Estimates for ideal, clean interfaces

Pm-3m CsAu(110) on Fm-3m SrS(100); ML-predicted r²SCAN+rVV10; work of separation W_sep 0.39 J/m^2
Pt (100)/Cu3TaS4 (100) stack; ML-predicted r²SCAN+rVV10 (remark: this method failed a lab check: work of separation); work of separation W_sep 1.72 J/m^2
P42/mnm CoGa3(100) on P63/mmc BaAgP(10-10); ML-predicted r²SCAN+rVV10 (remark: this method failed a lab check: work of separation); work of separation W_sep 1.39 J/m^2
Cmcm YGe(010) on Pnma Sr2Sn(001); ML-predicted r²SCAN+rVV10 (remark: this method failed a lab check: work of separation); work of separation W_sep 1.12 J/m^2
P-3m1 Ta2C(01-11) on Immm CsO(010); ML-predicted r²SCAN+rVV10 (remark: this method failed a lab check: work of separation); work of separation W_sep 1.95 J/m^2
P21/c TaON(100) on I-42m NiSi3P4(100); ML-predicted r²SCAN+rVV10; work of separation W_sep 1.2 J/m^2
NbIr (101)/Ti (10-11) stack; ML-predicted r²SCAN+rVV10; work of separation W_sep 4.6 J/m^2
bcc W (100)/Ti (10-11) stack; ML-predicted r²SCAN+rVV10; work of separation W_sep 5.87 J/m^2